Properties predicted by machine learning for possibly hypothetical materials (not calculations):

ML-DFT (r2SCAN) run on Ni4 Pt2 Rh3 (space group C2/m, no. 12) finished: Poisson's ratio = 0.304
ML-DFT (r2SCAN) run on C2B (space group Fm-3m) finished: Poisson's ratio = 0.241
ML-DFT (r2SCAN) run on La16Zn2Cu3Ag4Pt3 (space group C2/m) finished: Poisson's ratio = 0.356
ML-DFT (r2SCAN) run on Ba(NH2)2 (space group P21/c) finished: Poisson's ratio = 0.318